Estimates, from a fitted model

Columns: ML-estimated forbidden gap [eV]; ML-estimated room-temperature thermal conductivity [W/(m K)]
KSbO0.4Se1.6 = 1.66 0.64
H2Ge6O13 = 4.93 5.8
trigonal Zn0.06Mg0.94Br2 (P-3m1) = 6.05 1.79
Zn3CuPtO6 = 1.97 3.16
Lu0.58Y0.42VS4 = 1.52 2.09
Zn3TeSe5.8S0.2 = 1.70 0.88
Y0.04La0.96MoN3 = 1.14 6.3
CsTl2NiI5 = 1.49 0.325
SnZr0.65Ti0.35Se3 = 0.82 0.79
Li1.86Ag0.14CdSiS4 = 3.51 1.86
La4GaSbS9 = 2.27 0.85
Bi1.99Fe0.01Se3 = 0.33 1.16
Ho0.9Lu0.1MnO3 = 1.29 2.64
orthorhombic Si3Pd0.5Os1.5 (Pbcn) = 0.83 9.6
CsCa4Be2ZnSb5 = 0.79 1.23
Ba0.95Pb0.05TeW2O9 = 3.62 1.34